Estimates, from a fitted model

Columns: ML-estimated band-gap energy [eV]; ML-estimated volume per atom [Å³]; ML-estimated bulk modulus [GPa]
Gd2FeMoO6: 0.69 12.22 152
Sn0.9Bi0.1O2 (P42/mnm): 3.73 12.09 203
Rb<sub>2</sub>In<sub>4</sub>Se<sub>7</sub>: 2.02 31.5 19.7
NaZnCoSbAs: 0.52 20.3 47.2
Sn0.71Mo0.29Se0.56S1.44: 1.14 22.6 36.4
Cu<sub>6</sub>Ge<sub>5.4</sub>Si<sub>0.6</sub>O<sub>24</sub>H<sub>12</sub>: 3.68 10.06 64
Rb2Ga3CuSe6 (C2/c): 1.74 27.4 29.4
Cs<sub>2</sub>MnAg<sub>2</sub>O<sub>4</sub>: 1.76 20.0 37.4
CuSe<sub>2</sub>N: 1.65 19.78 32.8
CaY<sub>2</sub>Te<sub>4</sub> (Pnma): 1.53 33.2 42.2
InP<sub>0.85</sub>Cl<sub>0.15</sub>S<sub>4</sub>: 3.19 24.5 24.0
BAs<sub>0.9</sub>P<sub>0.1</sub>: 1.82 13.51 146
Rb3Sm2Br9: 4.49 36.2 14.5
Cs1.8Rb0.2TiCl6: 2.48 29.7 12.6
CaSbO<sub>2</sub>Cl: 3.78 18.54 44.2
BeCN2: 4.99 9.60 109
YBi1.58Sb0.42ClO4: 2.21 16.43 76
LiCr<sub>3</sub>GaP<sub>3</sub>Se<sub>14</sub>: 1.21 24.1 32.6
YbH<sub>3</sub>S<sub>2</sub>O<sub>9</sub> (P2<sub>1</sub>/c): 3.90 11.18 43.6
CdTi<sub>0.15</sub>Sn<sub>0.85</sub>O<sub>3</sub>: 3.41 12.21 175
Zn<sub>0.9</sub>Cd<sub>0.1</sub>S: 3.39 20.3 75
EuSb2Te4: 0.41 32.7 34.6
CsSbS<sub>4</sub>: 2.38 30.2 14.5
LiNb2AsS10: 1.68 21.9 25.3
C<sub>16</sub>H<sub>15</sub>Si<sub>0.2</sub>S<sub>0.8</sub>: 2.66 10.38 8.2
Cd0.96Hg0.04Te: 1.31 33.3 40.7
In<sub>0.85</sub>Ga<sub>0.15</sub>BiSe<sub>3</sub> (R-3m): 0.97 27.0 39.6
Br<sub>6</sub>Na<sub>3</sub>Nd: 4.76 31.0 17.0
YCu0.9Rb0.1Te2: 0.91 27.8 41.5
Li<sub>12</sub>Cd<sub>3</sub>Re<sub>2</sub>S<sub>4</sub>O<sub>24</sub>: 2.86 11.11 58
SrBr<sub>1.94</sub>I<sub>0.06</sub>H<sub>4</sub>O<sub>2</sub>: 5.83 15.31 26.1
Ge<sub>0.9</sub>Sn<sub>0.1</sub>S: 1.51 21.6 34.1